# Learned estimates of DFT results for materials that may not exist (not simulated directly)

When β-Al1.5In0.25Ga0.25O3/β-Al0.5In0.25Ga1.25O3 on β-Ga2O3(001) is calculated with an ML model of a dielectric-dependent hybrid with spin–orbit coupling (remark: this method failed a lab check), the conduction band offset of β-Al0.5In0.25Ga1.25O3 with respect to β-Al1.5In0.25Ga0.25O3 is -0.67 eV. We ran ML-r²SCAN on Ba3La3Zn2In2 in P2/m, monoclinic and found that its E_form is -0.34 eV per atom. We ran ML-r²SCAN on Zr2Au3 in P4/nmm and found that its plasma frequency is 3.01 eV. We ran ML-r2SCAN+U and HSE06 on Hf2TiO5 in Cmcm, orthorhombic and found that its ε∞ is 4.62.